Estimated by a model fitted to DFT

1. ZrAl3(001)/B6P(10-11) junction: ML-estimated r2SCAN+rVV10 (remark: this method failed a lab check: work of separation) W_sep 2.74 J/m2
2. Ta2N(0001)/NaNO3(0001) junction: ML-estimated r2SCAN+rVV10 (remark: this method failed a lab check: work of separation) W_sep 4.21 J/m2
3. TiAlN2(001) [rock salt (100)]/Sr3Ti2O7(001) junction: ML-estimated r2SCAN+rVV10 (remark: this method failed a lab check: work of separation) W_sep 1.24 J/m2
4. Nb2O5(100) with a Tl(0001) overlayer: ML-estimated r2SCAN+rVV10 (remark: this method failed a lab check: a work of adhesion's change between two substrates) W_sep 0.55 J/m2
5. Cmcm LaRh(010) on Pm-3m TmAu(111): ML-estimated r2SCAN+rVV10 W_sep 2.05 J/m2
6. As(0001)/MnPt(110) junction: ML-estimated r2SCAN+rVV10 W_sep 1.64 J/m2
7. ScRh3(100)/BaF2(111) junction: ML-estimated r2SCAN+rVV10 (remark: this method failed a lab check: work of separation) W_sep 0.91 J/m2
8. ZnTiO3(0001) with a Mg(0001) overlayer: ML-estimated r2SCAN+rVV10 (remark: this method failed a lab check: a work of adhesion's change between two substrates) W_sep 1.37 J/m2
9. Gd2BiO2(101)/CuSe2(010) junction: ML-estimated r2SCAN+rVV10 W_sep 1.32 J/m2
10. Fm-3m TiC(100) on P6/mmm LaCu2(10-11): ML-estimated r2SCAN+rVV10 W_sep 2.18 J/m2
11. ZnGa2Te4(001)/Cu2CdSiTe4(001) junction: ML-estimated r2SCAN+rVV10 W_sep 0.65 J/m2
12. NiGe(210) with a Pt(001) overlayer: ML-estimated r2SCAN+rVV10 (remark: this method has passed no lab check, and failed one on pairs that react) W_sep 3.63 J/m2
13. V(110)/SmRh(111) junction: ML-estimated r2SCAN+rVV10 W_sep 3.87 J/m2
14. TaSb2(001)/AlInN2(100) [wurtzite (11-20)] junction: ML-estimated r2SCAN+rVV10 (remark: this method failed a lab check: work of separation) W_sep 2.54 J/m2
15. MnF2(110)/ScPtSb(110) junction: ML-estimated r2SCAN+rVV10 W_sep 1.05 J/m2
16. Ir3Si(001)/NaNO3(10-14) junction: ML-estimated r2SCAN+rVV10 (remark: this method failed a lab check: work of separation) W_sep 0.63 J/m2